Estimated by a model fitted to DFT

Compound & Symmetry & System & Method & Result \\
\hline
4H-SiC & - & lithium in an interstitial position neighboring a fluorine atom occupying a carbon lattice site & ML-estimated hybrid DFT (HSE06) & pair binding energy (positive if bound) for (F_C-Li_i)[4+] from F_C[3+] + Li_i[+] -1.04 eV \\
polar orthorhombic HfO2 & Pca21, orthorhombic & titanium atom occupying a hafnium lattice site neighboring a lutetium atom occupying a hafnium lattice site & ML-estimated hybrid DFT (HSE06) & pair binding energy (positive if bound) for Fermi level in the middle of the gap 0.12 eV \\
β-Ga2O3 & - & silicon atom occupying an oxygen lattice site neighboring a sulfur atom occupying an oxygen lattice site & ML-hybrid DFT (HSE06) & pair binding energy (positive if bound) for (S_O-Si_O)[2-] from S_O[0] + Si_O[2-] 0.22 eV \\
α-quartz SiO2 & P3221 & vacancy of O next to interstitial H & estimated hybrid DFT (HSE06) & pair binding energy (positive if bound) for neutral defects 1.08 eV \\
hexagonal GaN & - & copper in an interstitial position neighboring a fluorine atom occupying a nitrogen lattice site & ML-estimated hybrid DFT (HSE06) & pair binding energy (positive if bound) for (F_N-Cu_i)[-] from F_N[0] + Cu_i[-] 1.23 eV \\